Task: estimate the ML-r2SCAN+rVV10 with HSE06 band edges result for a substitutional Cl impurity at the S site (ClS) in CdAg2SiSe3S (Cm, #8) (remark: further charges may be stable).
Answer: (0/-1) charge transition level above the VBM 1.5 eV

Task: estimate the ML-HSE result for amorphous Si60Al31La9 oxide (remark: a learned potential made the glass).
Answer: estimated band gap (tail states included) 5.7 eV

Q: What does ML-PBEsol+SOC give for Au5Se2 (Fm-3m)?
A: The resistivity ρ at 300 K is 64 μΩ·cm.

Task: estimate the ML-r2SCAN+rVV10 result for bilayer Nb2AgSe4 (remark: this method failed a lab check).
Answer: energy per unit area required to separate the layers 0.41 J/m^2